crystal & symmetry & functional & remark & result \\
\hline
tetragonal CdSrTiO4 & I4mm & ML-r2SCAN shifted to the HSE06 gap & - & zero-frequency electronic birefringence Δn(0) 0.031 \\
monoclinic In2P2O7 & P21/c & ML-HSE & - & reflectance in the transparent region below the gap 0.073 \\
orthorhombic BaGeIn2 & Cmcm & ML-r²SCAN & - & transverse sound velocity 1.88 km s⁻¹ \\
orthorhombic Ni5Pd6Cu & Immm & ML-r²SCAN & - & resistivity–mean free path product along the best axis 8.2 ×10⁻¹⁶ Ω m² \\
C10H12La2O14 & P-1 & ML-r2SCAN+rVV10 shifted to the HSE06 gap & - & estimated absorption onset relative to the band gap 0.082 eV \\
Cu(001) on CaF2(111) (fluorite structure) & - & ML-r2SCAN+rVV10 & this method failed a lab check & work of adhesion (lesser of the work of separation and twice the metal surface energy) 0.455 J m-2 \\
tetragonal TbFe10Si2 & P4/nmm & ML-r²SCAN & - & real part of the dielectric function at 633 nm -2.6 \\
tetragonal Sr3In4NiAg12Ir2 & I4/mmm & ML-r²SCAN & - & universal anisotropy factor AU 0.83 \\